Estimated by a model fitted to DFT

formula & theory & remark & interfacial work of separation [J m-2] \\
\hline
P6_3/mmc C(0001)/R-3m NaHF2(11-20) & estimated r²SCAN+rVV10 & this method failed a lab check: work of separation & 0.23 \\